Estimated by a model fitted to DFT

* Nb3Au(100)/ZnO(10-10) stack: ML-r²SCAN+rVV10 (remark: this method failed a lab check: work of separation) work of separation 2.9 J/m²
* ZrTe2(0001)/ScB2(11-20) stack: ML-r²SCAN+rVV10 work of separation 1.1 J/m²
* P-6m2 ZrTe(11-20) on P63/mmc Ru(10-10): ML-r²SCAN+rVV10 work of separation 3.1 J/m²
* Mg2GeO4(111)/MgAl2O4(111) stack: ML-r²SCAN+rVV10 work of separation 4.7 J/m²
* Cu2CdSnS4(001)/BaMoO4(001) stack: ML-r²SCAN+rVV10 work of separation 0.5 J/m²
* Zr2Si(101)/CsF(100) stack: ML-r²SCAN+rVV10 (remark: this method failed a lab check: work of separation) work of separation 0.9 J/m²
* Nb3Si2(110)/tetragonal BaTiO3(110) stack: ML-r²SCAN+rVV10 (remark: this method failed a lab check: work of separation) work of separation 2.1 J/m²
* LuMg(100)/Ba3P4(010) stack: ML-r²SCAN+rVV10 (remark: this method failed a lab check: work of separation) work of separation 1.9 J/m²
* La2Hf2O7(110)/SrNb2O6(010) stack: ML-r²SCAN+rVV10 work of separation 1.4 J/m²
* Zn(0001) on Sb2O3(100) (valentinite structure): ML-r²SCAN+rVV10 (remark: this method failed a lab check: a work of adhesion's change between two substrates) work of separation 0.2 J/m²
* Mo3B2(201)/ZnRh2O4(110) stack: ML-r²SCAN+rVV10 (remark: this method failed a lab check: work of separation) work of separation 4 J/m²
* Zr9S2(001)/Pd4S(001) stack: ML-r²SCAN+rVV10 work of separation 5.1 J/m²
* Cu3AsS4(110)/SnO2(100) stack: ML-r²SCAN+rVV10 work of separation 0.4 J/m²
* C2/m Nb2Se(100) on Pnnm PtGe2(110): ML-r²SCAN+rVV10 work of separation 1.6 J/m²
* Nb3Sn(110)/Nb(110) stack: ML-r²SCAN+rVV10 work of separation 4.3 J/m²
* Tm(0001)/Sr(10-10) stack: ML-r²SCAN+rVV10 work of separation 1.4 J/m²